# Machine-learning estimates (not first-principles results)

We ran ML-r²SCAN+rVV10 with HSE06 band edges on the CaS(100)/Y2SiO5(11-1) heterojunction and found that its conduction band lineup (CaS measured from Y2SiO5) is -1.10 eV.
When the Rb2SnCl6(100)/RuTe2(100) heterojunction is calculated with ML-r²SCAN+rVV10 with HSE06 band edges, the conduction band lineup (Rb2SnCl6 measured from RuTe2) is 1.20 eV.
We ran ML-r²SCAN+rVV10 with HSE06 band edges on the ZnPdF6(01-12)/HfO2(010) (Pbca) heterojunction and found that its conduction band lineup (ZnPdF6 measured from HfO2) is -3.49 eV.
When the ZnSe(100)/Ar(100) heterojunction is calculated with ML-r²SCAN+rVV10 with HSE06 band edges, the conduction band lineup (ZnSe measured from Ar) is -2.66 eV.
When the hexagonal CdSe(0001)A/Bi2GeTe4(0001) heterojunction is calculated with ML-r²SCAN+rVV10 with HSE06 band edges, the conduction band lineup (CdSe measured from Bi2GeTe4) is 0.95 eV.
When the Ba2MgWO6(100)/PdP2O6(010) heterojunction is calculated with ML-r²SCAN+rVV10 with HSE06 band edges, the conduction band lineup (Ba2MgWO6 measured from PdP2O6) is 1.49 eV.
When the MgTiO3(0001)/CoAsS(100) heterojunction, fit 2 is calculated with ML-r²SCAN+rVV10 with HSE06 band edges, the conduction band lineup (MgTiO3 measured from CoAsS) is 2.31 eV.
When C2/c Lu2SiO5(10-1) on P212121 Ag2SiO3(001) is calculated with ML-r²SCAN+rVV10 with HSE06 band edges, the conduction band lineup (Lu2SiO5 measured from Ag2SiO3) is 3.19 eV.
We ran ML-r²SCAN+rVV10 with HSE06 band edges on Fd-3m Ge(110) on R-3c AlF3(11-20) and found that its conduction band lineup (Ge measured from AlF3) is -2.48 eV.
When the Bi2OS2(001)/Pb2OClF(010) heterojunction is calculated with ML-r²SCAN+rVV10 with HSE06 band edges, the conduction band lineup (Bi2OS2 measured from Pb2OClF) is -0.92 eV.
When the ZnSe(110)/CaTiO3(010) heterojunction is calculated with ML-r²SCAN+rVV10 with HSE06 band edges, the conduction band lineup (ZnSe measured from CaTiO3) is 0.84 eV.
When the SnSe2(0001)/Ge(110) heterojunction, fit 2 is calculated with ML-r²SCAN+rVV10 with HSE06 band edges, the conduction band lineup (SnSe2 measured from Ge) is -0.22 eV.
We ran ML-r²SCAN+rVV10 with HSE06 band edges on the GaSb(111)A/Ca2SnO4(010) heterojunction and found that its conduction band lineup (GaSb measured from Ca2SnO4) is -0.56 eV.
We ran ML-r²SCAN+rVV10 with HSE06 band edges on F-43m ZnSe(111)A on Pm-3m K3OI(110) and found that its conduction band lineup (ZnSe measured from K3OI) is -0.87 eV.
When P63/mmc CuAlO2(10-10) on C2/c Y2GeO5(110) is calculated with ML-r²SCAN+rVV10 with HSE06 band edges, the conduction band lineup (CuAlO2 measured from Y2GeO5) is -0.18 eV.
When the GaAs(110)/Mg2Sn(110) heterojunction, fit 2 is calculated with ML-r²SCAN+rVV10 with HSE06 band edges, the conduction band lineup (GaAs measured from Mg2Sn) is 0.61 eV.
When the InGaSb2(100) [zincblende (110)]/ZnAl2S4(110) heterojunction, fit 2 is calculated with ML-r²SCAN+rVV10 with HSE06 band edges, the conduction band lineup (InGaSb2 measured from ZnAl2S4) is -0.91 eV.
When Pnma CaZrO3(100) on I4mm Pb2ZrTiO6(100) [perovskite (110)], fit 2 is calculated with ML-r²SCAN+rVV10 with HSE06 band edges, the conduction band lineup (CaZrO3 measured from Pb2ZrTiO6) is 1.02 eV.
When the NaYS2(10-14)/HgSe(100) (F-43m) heterojunction is calculated with ML-r²SCAN+rVV10 with HSE06 band edges, the conduction band lineup (NaYS2 measured from HgSe) is 2.21 eV.
We ran ML-r²SCAN+rVV10 with HSE06 band edges on the Sb2Te3(0001)/ThO2(111) heterojunction and found that its conduction band lineup (Sb2Te3 measured from ThO2) is -3.75 eV.
When the RuP2(010)/Ar(110) heterojunction is calculated with ML-r²SCAN+rVV10 with HSE06 band edges, the conduction band lineup (RuP2 measured from Ar) is -4.36 eV.
When the AlInP2(112) [zincblende (110)]/GeF2(101) heterojunction is calculated with ML-r²SCAN+rVV10 with HSE06 band edges, the conduction band lineup (AlInP2 measured from GeF2) is -1.20 eV.
When the KLuS2(10-14)/Mg2NF(101) heterojunction is calculated with ML-r²SCAN+rVV10 with HSE06 band edges, the conduction band lineup (KLuS2 measured from Mg2NF) is -0.68 eV.
When the Ge2Sb2Te5(0001)/monoclinic Ga2O3(100) heterojunction is calculated with ML-r²SCAN+rVV10 with HSE06 band edges, the conduction band lineup (Ge2Sb2Te5 measured from Ga2O3) is -0.66 eV.
When the SrTiO3(110)/FeSi(100) heterojunction is calculated with ML-r²SCAN+rVV10 with HSE06 band edges, the conduction band lineup (SrTiO3 measured from FeSi) is -0.51 eV.
We ran ML-r²SCAN+rVV10 with HSE06 band edges on the PtS2(0001)/BaSnO3(100) heterojunction and found that its conduction band lineup (PtS2 measured from BaSnO3) is -0.84 eV.
When the ScAlN2(110) [wurtzite (10-10)]/rhombohedral LaAlO3(11-20) heterojunction is calculated with ML-r²SCAN+rVV10 with HSE06 band edges, the conduction band lineup (ScAlN2 measured from LaAlO3) is 0.82 eV.
When P4mm PbTiO3(100) on Fm-3m SrS(100) is calculated with ML-r²SCAN+rVV10 with HSE06 band edges, the conduction band lineup (PbTiO3 measured from SrS) is -1.27 eV.
When Fddd RuAl2(111) on P-3m1 SnS2(0001) is calculated with ML-r²SCAN+rVV10 with HSE06 band edges, the conduction band lineup (RuAl2 measured from SnS2) is 0.23 eV.
We ran ML-r²SCAN+rVV10 with HSE06 band edges on the Sr4P2O(001)/Na2Se(110) heterojunction and found that its conduction band lineup (Sr4P2O measured from Na2Se) is 0.29 eV.
When Fm-3m Cs2TeCl6(110) on P4/nmm TmOI(001) is calculated with ML-r²SCAN+rVV10 with HSE06 band edges (remark: 4f levels left out), the conduction band lineup (Cs2TeCl6 measured from TmOI) is -1.31 eV.
When the Bi2OS2(001)/CaNb2O6(100) heterojunction is calculated with ML-r²SCAN+rVV10 with HSE06 band edges, the conduction band lineup (Bi2OS2 measured from CaNb2O6) is -3.45 eV.